triclinic IrBi2NbSe7 (No. 1) / ML-evGW0 / estimated Eg: 0.80 eV
YTeI (2L) / ML-r²SCAN+rVV10 (remark: this method failed a lab check) / separation work: 0.202 J m⁻²
orthorhombic RhPrS3 (No. 62) / ML-r²SCAN+rVV10 / isotope-pure κph at T = 300 K, averaged over directions (BTE, r2SCAN): 6.2 W/mK
monoclinic Ti17O24N6 (No. 5) / ML-HSE06 hybrid DFT / estimated Eg: 0.99 eV